formula & space group & theory & remark & highest zone-center phonon frequency [cm-1] \\
\hline
Mg3TaO5 & P21/m & ML-r²SCAN & without LO-TO splitting & 747 \\
Y$_{3}$ZnGa$_{3}$Te$_{10}$ & No. 82 & ML-r2SCAN+rVV10 & without LO-TO splitting & 220 \\
LuCuHf$_{2}$N$_{4}$ & No. 63 & ML-r²SCAN & without LO-TO splitting & 738 \\
YBiSe$_{3}$ & No. 160 & ML-r2SCAN+rVV10 & without LO-TO splitting & 210 \\
Zn4(As2S6)3 & C2/m & ML-r2SCAN+rVV10 & without LO-TO splitting & 444 \\
Ba$_{3}$BiFeSi$_{3}$O$_{12}$ & No. 160 & ML-PBEsol+U & without LO-TO splitting & 1023 \\
Si$_{3}$O$_{3}$N$_{2}$ & No. 9 & ML-r²SCAN & without LO-TO splitting & 1210 \\
Rb2NaPaS4 & P2/m & ML-r2SCAN+rVV10 & without LO-TO splitting & 327 \\
ZrGe2Si & Cmcm & ML-r²SCAN & without LO-TO splitting & 360 \\
InZn$_{3}$N$_{3}$ & No. 194 & ML-HSE06 & without LO-TO splitting & 651 \\
CaMg$_{2}$Sb$_{2}$ & No. 62 & ML-r2SCAN+rVV10 & without LO-TO splitting & 292 \\
Pb$_{2}$Ti$_{3}$O$_{8}$ & No. 11 & ML-r²SCAN & without LO-TO splitting & 770 \\
V2PH3S4O2 & R-3c & ML-r2SCAN+U & without LO-TO splitting & 3125 \\
PbCl$_{2}$·6H$_{2}$O & No. 150 & ML-r2SCAN+rVV10 & without LO-TO splitting & 3685 \\
Mg$_{2}$CuO$_{3}$ & No. 164 & ML-r²SCAN & without LO-TO splitting & 603 \\
Ca3V2Sn3O12 & P-1 & ML-r2SCAN+U & without LO-TO splitting & 721 \\
Ni$_{2}$MnPo$_{2}$Se$_{2}$ & No. 36 & ML-r²SCAN & without LO-TO splitting & 236 \\
CeHo$_{3}$S$_{6}$ & No. 11 & ML-r²SCAN & without LO-TO splitting & 336 \\
NdFeSi$_{3}$ & No. 107 & ML-r²SCAN & without LO-TO splitting & 396 \\
Rb$_{6}$I$_{3}$BrCl$_{2}$ & No. 12 & ML-r2SCAN+rVV10 & without LO-TO splitting & 145 \\
ordered Al$_{0.25}$Ga$_{0.75}$N & No. 215 & ML-r²SCAN & without LO-TO splitting & 713 \\
Sb$_{5}$P$_{3}$S$_{3}$ & No. 25 & ML-r2SCAN+rVV10 & without LO-TO splitting & 357 \\
NiCoSnO$_{5}$ & No. 9 & ML-r2SCAN+U & without LO-TO splitting & 702 \\
CaSnWSe6 & C2/c & ML-r²SCAN & without LO-TO splitting & 267 \\
Nd(HSiO$_{2}$)$_{3}$ & No. 160 & ML-r²SCAN & without LO-TO splitting & 2243 \\
Co$_{2}$TeS$_{6}$ & No. 12 & ML-r2SCAN+rVV10 & without LO-TO splitting & 386 \\
Y3BeCd4Sb9Te18O5 & C2/c & ML-r²SCAN & without LO-TO splitting & 793 \\
Rh2Ti5 & P2/m & ML-r²SCAN & without LO-TO splitting & 305 \\
YScNi$_{16}$B$_{10}$ & No. 166 & ML-r²SCAN & without LO-TO splitting & 699 \\
Ca5Au2O8 & I4/mmm & ML-r²SCAN & without LO-TO splitting & 606 \\
Ni$_{2}$Cd & No. 139 & ML-r²SCAN & without LO-TO splitting & 262 \\